Machine-learning estimates, not calculations

* AlN (P63mc), Ta on interstitial sites, q = +5, wurtzite: ML-r2SCAN kinetic barrier to long-range diffusion 2.18 eV
* rock-salt TiN, Au_N-V_N pair: ML-estimated r2SCAN migration barrier 3.57 eV
* BeO (P63mc), carbon hopping via vacancies, wurtzite, on O's site, paired with a vacancy of O, charge 0: ML-estimated r2SCAN energy barrier for diffusion (excluding formation) 4.32 eV
* rock-salt TiC, vacancy-mediated Li_Ti (V_Ti partner): estimated r2SCAN migration barrier 4.77 eV
* polar orthorhombic HfO2, interstitial Cu, q = 0: surrogate r2SCAN activation energy for migration 1.18 eV
* SiGe, +2 state of Ta_int, ordered zinc-blende: estimated r2SCAN migration barrier 2.21 eV
* ZrO2 (P42/nmc), mobile interstitial He, q = 0, tetragonal: ML-r2SCAN diffusion barrier 1.18 eV
* bixbyite Sc2O3, interstitially diffusing W in charge state +2: estimated r2SCAN migration barrier 2.34 eV
* GaAs (F-43m), mobile interstitial S in charge state +2, zinc-blende: ML-predicted r2SCAN migration barrier 1.17 eV
* zinc-blende GaSb, substitutional Hf on the Ga sublattice diffusing with a Ga vacancy in charge state +1: ML-estimated r2SCAN migration barrier 1.89 eV
* rock-salt MgO, +2 state of the Te_O-V_O pair: surrogate HSE06 migration barrier 3.34 eV
* BN (F-43m), interstitial Ge atom in charge state +2, zinc-blende: ML-estimated r2SCAN energy barrier for diffusion (excluding formation) 2.37 eV
* zinc-blende CdTe, W(Cd) diffusing via V(Cd), q = -1: ML-estimated r2SCAN migration energy 1.72 eV
* Ge (Fd-3m), Cr atom at an interstitial site with charge +2, diamond-cubic: ML-estimated r2SCAN kinetic barrier to long-range diffusion 0.59 eV
* Ga2O3 (C2/m), interstitially diffusing N, q = -1, β-phase: ML-estimated r2SCAN migration barrier 1.26 eV
* Si (Fd-3m), substitutional Mg on the Si sublattice diffusing with a Si vacancy in charge state -4, diamond-cubic: surrogate r2SCAN migration enthalpy 1.93 eV